Rough figures, taken from calculations and perturbed at random.

The approximate r²SCAN+rVV10 with HSE06 band edges value of the valence offset (film less substrate) for the I4/mcm Ba3SiO5(110)/P-4m2 InGaSb2(100) [zincblende (110)] interface is -2.6 eV.
The approximate HSE06 prediction for the transition level below conduction band (+1/0) of the Ga_{Hf}-La_{Hf} associate in ordered Hf0.5Zr0.5O2 (Pc, No. 7, ordered alloy) (remark: the host may rearrange around Ga_Hf–La_Hf(+1); a lower state of Ga_Hf–La_Hf(+1) may be missing; the host may rearrange around Ga_Hf–La_Hf(0)) is about 5.3 eV.
Question: For vacancy-assisted diffusion of substitutional chlorine on oxygen sites in Ga2O3 (C2/m, No. 12, β-phase, charge state +1), what is the upper bound on the migration barrier (within the (0 0 1) plane) in approximate r2SCAN? Answer: 4.11 eV.
The shift of the band offsets (GaP less Si) that approximate HSE06 assigns to GaP on Si(001) with Sn incorporated on Si sites at the interface (sheet concentration of 1.69×10¹⁴ atoms/cm²) is about 0.0 eV.
According to approximate r²SCAN (VASP, relaxed), the segregation energy from the bulk for As in a void of the film (site 2, with 2 Ti, 2 Ge and 3 Si as neighbours) at a contact of amorphous Ti0.50(Si,Ge)0.50 on Si0.5Ge0.5, sample 5 equals -1.23 eV.
The short answer is that the approximate r²SCAN+rVV10 with HSE06 band edges electron barrier from the lower sheet into the upper for 1L-MgBr2/1L-MoS2 is about 1.86 eV.
For the transition level above valence band (-3/-4) of W on Hf's site next to interstitial O in monoclinic HfO2 (P21/c) (remark: the host may rearrange around W_Hf–O_i(-3); the host may rearrange around W_Hf–O_i(-4)), approximate r2SCAN yields about 4.9 eV.
In the case of the Cl_{O}-Ta_{Zr} associate in monoclinic ZrO2, the transition level above valence band (+2/+1) from approximate r2SCAN is about 3.3 eV.
